- SrO-SiO₂-Al₂O₃ glass (molar ratio 48.1:42.6:9.3): ML-r2SCAN meta-GGA (remark: a learned potential made the glass) ε(0) 9.1
- Ga₂O₃-La₂O₃-Ta₂O₅ glass (molar ratio 37:37:26): ML-r2SCAN meta-GGA (remark: a learned potential made the glass) ε(0) 18.3
- N₃₃Si₆₇ glass (mass density 2.443 g cm⁻³): ML-r2SCAN meta-GGA (remark: a learned potential made the glass) ε(0) 13.0
- Ca₅₁Si₄₉ glass (mass density 2.188 g cm⁻³): ML-r2SCAN meta-GGA (remark: a learned potential made the glass) ε(0) 14.8
- ZrO₂-Bi₂O₃-TiO₂ glass (molar ratio 57.3:27.4:15.3): ML-r2SCAN meta-GGA (remark: a learned potential made the glass) ε(0) 25.7
- amorphous Si42Ti25Ca19Ni14 oxide: ML-r2SCAN meta-GGA (remark: a learned potential made the glass) ε(0) 10.1
- amorphous Co60Al40 oxide: ML-r2SCAN meta-GGA (remark: a learned potential made the glass) ε(0) 11.4
- amorphous Hf58La22Si20 oxide: ML-r2SCAN meta-GGA (remark: a learned potential made the glass) ε(0) 16.7
- amorphous Zr73N19Y8 oxide: ML-r2SCAN meta-GGA (remark: a learned potential made the glass) ε(0) 22.1
- Se₄₆S₂₀Ge₁₈Si₁₆ glass: ML-r2SCAN meta-GGA (remark: a learned potential made the glass) ε(0) 7.06
- Te₆₆Ge₃₄ glass: ML-r2SCAN meta-GGA (remark: a learned potential made the glass) ε(0) 28.7
- Se₆₄Sb₂₇Sr₉ glass: ML-r2SCAN meta-GGA (remark: a learned potential made the glass) ε(0) 23.7